Surrogate-model predictions

CuAu3 (110) on LaScO3 (100) | estimated r²SCAN+rVV10 (remark: this method failed a lab check: work of separation) | separation work 1.47 J/m²
YRh2 (110) on InSb (110) | estimated r²SCAN+rVV10 (remark: this method failed a lab check: work of separation) | separation work 2.36 J/m²